Estimated by a model fitted to DFT

| Crystal | Space group | System | Method | Remark | Transition level above valence band (+1/0) [eV] |
|---|---|---|---|---|---|
| o-HfO2 | Pca21 | Co_i–Sr_Hf complex | surrogate hybrid DFT (HSE06) | shallow levels aren't counted | 2.06 |